# Machine-learning estimates for possibly hypothetical materials (not simulated directly)

Crystal  Space group  Case  Theory  Result
cubic NiZn2(111) surface  Fm-3m, No. 225  -  an ML model of the study of adsorption in HSE06+D4 (starting from r²SCAN's structures)  HSE06-D4 adsorption energy of CO -1.65 eV
cubic Li3S4(331) surface  Fd-3m, No. 227  -  ML-DFT (r2SCAN)  ΔE_CO* (r2SCAN) -0.51 eV
orthorhombic Nb4GaC2(001) surface  Cmcm, No. 63  -  an ML model of the study of adsorption in HSE06+D4 (starting from r²SCAN's structures)  Cl* adsorption energy ΔE_ads (hybrid DFT, HSE06+D4) -2.99 eV
Zr5Tl2SiGe3Pt  Amm2  (111) surface  ML-RPBE  Ead of O using RPBE -1.43 eV
NbN14Si  Cm  (201) surface  an ML model of the study of adsorption in HSE06+D4 (starting from r²SCAN's structures)  O* adsorption energy ΔE_ads (hybrid DFT, HSE06+D4) 1.19 eV
trigonal Ag2FeAlO4(10-10) surface  P-3m1, No. 164  -  ML-RPBE  Ead of H using RPBE -0.01 eV
triclinic FeCa(O2)2(001) surface  P-1, No. 2  -  an ML model of the study of adsorption in HSE06+D4 (starting from r²SCAN's structures)  F* adsorption energy ΔE_ads (hybrid DFT, HSE06+D4) 1.35 eV
monoclinic CaTb2Se4(001) surface  P2/m, No. 10  -  an ML model of the study of adsorption in HSE06 (starting from r²SCAN+rVV10's structures)  adsorption energy E_ads of O at the HSE06 level 1.38 eV